Estimated by a model fitted to DFT

ML-predicted r2SCAN+rVV10 gives NdOCl(001) covered by NdTe(100) (remark: this method failed a lab check: work of separation) a work of separation of 0.4 J/m².

ML-predicted r2SCAN+rVV10 predicts that NaI(100) covered by MgPSe3(0001) has a work of separation of 0.2 J/m².